None of the values below was calculated or measured; each is a machine-learned estimate of what the named method would yield. Some random noise has been added.

The surrogate HSE06 data give the E_b for neutral defects (positive = bound) for Ru_i–Nb_Ge in zincblende SiGe (an ordered alloy) as 1.7 eV.
Question: For Ni substituting for Si adjacent to an interstitial B atom in zinc blende SiGe (atomically ordered alloy), what is the association energy for neutral pair from neutral constituents (isolated defects minus complex) in surrogate HSE06? Answer: 3.4 eV.
Note on B_Ge-Ru_Si in zinc blende Si0.5Ge0.5 (ordered alloy phase): binding energy of the complex (positive if bound) for neutral defects with surrogate HSE06 is -0.2 eV.
For a vacancy with two B and one Zn on neighbouring lattice sites in diamond cubic silicon, we find the surrogate HSE06 total association energy (energy released when the vacancy and all dopants come together, all species neutral) to be about 3.1 eV.
The value we adopt for the surrogate HSE06 E_bind (neutral pair from neutral constituents, positive if bound) of a Mn–Sc defect pair (Mn_Si–Sc_Ge) in zinc-blende SiGe (modeled as an ordered alloy) is 1.54 eV.
As for the Sb_{Ge}–Pd_{i} complex in zinc blende SiGe (F-43m, chemically ordered alloy), the binding energy (positive if they attract) (between neutral defects) with surrogate HSE06 comes out at 0.1 eV.
For the interstitial detachment energy (cost of moving the added interstitial far from the cluster, all species neutral) of the defect in diamond-cubic Ge made by adding one niobium atom in an interstitial position to a vacancy decorated with two Mg on adjacent substitutional sites, surrogate HSE06 yields about 1.8 eV.
Note on W on Si's site next to interstitial Zr in diamond cubic Si (Fd-3m): binding energy (positive if they attract) (between neutral defects) with surrogate HSE06 is 2.2 eV.
Modelling the Au_i defect trapped by a single S3V defect in diamond-cubic Ge (Fd-3m) with surrogate HSE06, one finds that the interstitial detachment energy (cost of moving the added interstitial far from the cluster, all species neutral) is 2.2 eV.
